Values estimated by a neural network for materials that may not exist (not first-principles results).

an ML model of a learned potential run on amorphous Ga oxynitride with 29% N finished: dens. = 4.41 g/cm³
an ML model of a learned potential run on amorphous Ge8Si10Te82 finished: dens. = 5.18 g/cm³
an ML model of a learned potential run on amorphous Si₀.₅Sr₀.₄₄Sc₀.₀₆O₁.₅₃ finished: dens. = 3.49 g/cm³
an ML model of a learned potential run on amorphous Al₀.₅₂La₀.₂Si₀.₁₆W₀.₁₂O₁.₇₆ finished: dens. = 4.10 g/cm³
an ML model of a learned potential run on amorphous SiAlScOxNy (Si:Al:Sc = 83:9:8, O:N = 63:37) finished: dens. = 2.72 g/cm³
an ML model of a learned potential run on amorphous Sr₀.₇₄Si₀.₂₆O₁.₂₆ finished: dens. = 4.07 g/cm³
an ML model of a learned potential run on amorphous Si₀.₃₁As₀.₃₁S₀.₃₈ finished: dens. = 2.53 g/cm³
an ML model of a learned potential run on amorphous As20Sb4Ga51Te25 finished: dens. = 5.10 g/cm³
an ML model of a learned potential run on amorphous Te71Sr29 oxynitride with 38% N finished: dens. = 4.61 g/cm³
an ML model of a learned potential run on amorphous Ge15Si12Se73 finished: dens. = 3.57 g/cm³
an ML model of a learned potential run on amorphous Ge₀.₀₈As₀.₂₂Sb₀.₁₂Te₀.₀₇Se₀.₅₁ finished: dens. = 4.58 g/cm³
an ML model of a learned potential run on amorphous Al₀.₄₈Si₀.₄₂Ti₀.₁O₁.₇₆ finished: dens. = 2.57 g/cm³
an ML model of a learned potential run on amorphous Sr₀.₅Si₀.₃₄Sc₀.₁₆O₁.₄₂ finished: dens. = 3.78 g/cm³
an ML model of a learned potential run on amorphous Sb42Ga15Se30Te13 finished: dens. = 5.53 g/cm³
an ML model of a learned potential run on amorphous LaSiOxNy (La:Si = 62:38, O:N = 72:28) finished: dens. = 5.24 g/cm³
an ML model of a learned potential run on amorphous Ge₀.₁₈Sb₀.₀₈Te₀.₃₇Se₀.₃₇ finished: dens. = 4.88 g/cm³
an ML model of a learned potential run on amorphous TaSiOxNy (Ta:Si = 51:49, O:N = 60:40) finished: dens. = 5.46 g/cm³
an ML model of a learned potential run on amorphous Sc₀.₆₁Y₀.₂La₀.₁₉O₁.₅ finished: dens. = 4.60 g/cm³
an ML model of a learned potential run on amorphous Sb90Al10 oxynitride with 30% N finished: dens. = 5.04 g/cm³
an ML model of a learned potential run on amorphous LaSiTaOxNy (La:Si:Ta = 41:31:28, O:N = 77:23) finished: dens. = 5.96 g/cm³
an ML model of a learned potential run on amorphous Ta₀.₂₇Ga₀.₀₇Te₀.₁₆S₀.₅ finished: dens. = 5.25 g/cm³
an ML model of a learned potential run on amorphous Si₀.₈₇Y₀.₁Al₀.₀₃O₁.₉₃₅ finished: dens. = 2.44 g/cm³
an ML model of a learned potential run on amorphous Si49La29Mg16Ti6 oxynitride with 10% N finished: dens. = 3.96 g/cm³
an ML model of a learned potential run on amorphous Ga₀.₄₆Si₀.₁₁As₀.₂₉S₀.₁₄ finished: dens. = 4.36 g/cm³
an ML model of a learned potential run on amorphous Ga₀.₁₇As₀.₁₈Te₀.₆₅ finished: dens. = 5.34 g/cm³
an ML model of a learned potential run on amorphous SiTaTiOxNy (Si:Ta:Ti = 78:17:5, O:N = 68:32) finished: dens. = 3.56 g/cm³
an ML model of a learned potential run on amorphous Al₀.₅₈Mg₀.₃₇Sc₀.₀₅O₁.₃₁₅ finished: dens. = 2.93 g/cm³
an ML model of a learned potential run on amorphous Ge₀.₂₄As₀.₁₇Te₀.₄₅S₀.₁₄ finished: dens. = 4.80 g/cm³
an ML model of a learned potential run on amorphous Si₀.₅As₀.₃₉Te₀.₁₁ finished: dens. = 3.90 g/cm³
an ML model of a learned potential run on amorphous Sb9Si6Te68S17 finished: dens. = 5.15 g/cm³
an ML model of a learned potential run on amorphous As₀.₃₁Sb₀.₂₁Te₀.₃₇Se₀.₁₁ finished: dens. = 5.48 g/cm³
an ML model of a learned potential run on amorphous Si₀.₅₃Mg₀.₂₈Al₀.₁₉O₁.₆₂₅ finished: dens. = 2.51 g/cm³